| Crystal | Space group | Functional | CBM effective mass [mₑ] |
|---|---|---|---|
| CoSiO3 | C2/c | ML-r2SCAN+U | 24.1 |
| Ag3LaAs2 | P-3m1 | ML-DFT-r2SCAN | 0.255 |
| HfCuO4 | C2221 | ML-r2SCAN+U | 1.92 |
| BeZnCd3Te5 | Amm2 | ML-r2SCAN+rVV10 | 0.137 |
| BaY2C3O10 | P21/m | ML-DFT-r2SCAN | 2.61 |
| ZnRh2SnO6 | Cm | ML-r2SCAN+rVV10 | 0.73 |
| CaCsBr3 | C2/m | ML-r2SCAN+rVV10 | 0.42 |
| Nb5Bi2P5O28 | Cmm2 | ML-DFT-r2SCAN | 2.9 |